# Machine-learning estimates for possibly hypothetical materials

At the ML-r²SCAN level, LaCaAl2Sn4 in Amm2 shows an elastic stiffness C66 of 33.4 GPa. At the ML-r²SCAN level, Ca<sub>3</sub>LaZn<sub>8</sub> in P3m1 shows an electronic density of states at the Fermi level N(E<sub>F</sub>) of 0.459 per eV per atom.